Within ML-DFT (r2SCAN), ZnBeO2 (space group Cm) is found to have an electron polaron binding of 113 meV.
BaO$_4$Tl$_2$ (space group C2/m, no. 12) was studied in ML-r²SCAN+rVV10 and r²SCAN, where its electron polaron binding equals 64 meV.
Mn$_3$SSe$_2$ (space group Cmcm, no. 63) was studied in ML-r²SCAN+rVV10 and r²SCAN, where its electron polaron binding equals 40 meV.
Within ML-DFT (r2SCAN), MgMnN$_3$ (space group R3c, no. 161) is found to have an electron polaron binding of 38 meV.
Ag$_2$InScSe$_2$Te$_2$ (space group C2, no. 5) was studied in ML-r²SCAN+rVV10 and r²SCAN, where its electron polaron binding equals 15 meV.
Within ML-r²SCAN+rVV10 and r²SCAN, GaS$_6$Sb$_3$ (space group P2$_1$/m, no. 11) is found to have an electron polaron binding of 41 meV.
Ag3Sb3Te6As8Se12 (space group P3) was studied in ML-r²SCAN+rVV10 and r²SCAN, where its electron polaron binding equals 10 meV.
As$_4$MgSn$_2$Zn (space group I$\bar{4}$, no. 82) was studied in ML-r²SCAN+rVV10 and r²SCAN, where its electron polaron binding equals 2 meV.
Bi2O2(SeO3) (space group Aem2) was studied in ML-r²SCAN+rVV10 and r²SCAN, where its electron polaron binding equals 132 meV.
K3In2GaSe6 (space group C2) was studied in ML-r²SCAN+rVV10 and r²SCAN, where its electron polaron binding equals 29 meV.
Ag$_6$Nb$_2$O$_{13}$V$_2$ (space group P4$_2$/mnm, no. 136) was studied in ML-DFT (r2SCAN), where its electron polaron binding equals 125 meV.
Within ML-DFT (r2SCAN), BiMg2NbO6 (space group Ibam) is found to have an electron polaron binding of 207 meV.